# Learned estimates of DFT results (not calculations)

Q: What does ML-DFT-r2SCAN give for NaSb3O4I2 [Amm2]?
A: The electron band mass is 0.44 m_e.

Task: estimate the ML-DFT-r2SCAN result for Ag₂BiO₃ [Pnn2].
Answer: electron band mass 2.65 m_e

Q: What does ML-r2SCAN+U give for Li₃Mn₃Si₈Ni₂O₂₄ [P1̄]?
A: The electron band mass is 12.5 m_e.

Task: estimate the ML-r2SCAN+U result for CoWO3(SeO4) [P21].
Answer: electron band mass 3.7 m_e

Task: estimate the ML-DFT-r2SCAN result for TlSc₃O₅ [C222].
Answer: electron band mass 1.14 m_e

Q: What does ML-DFT-r2SCAN give for AgBiP2Se6 [P312]?
A: The electron band mass is 0.41 m_e.

Q: What does ML-r2SCAN, over all directions give for CdGa2S2 [R-3m]?
A: The electron band mass is 0.28 m_e.

Q: What does ML-r2SCAN+rVV10 give for C₂₈H₂₀Br₆Se₄ [P1̄]?
A: The electron band mass is 2.8 m_e.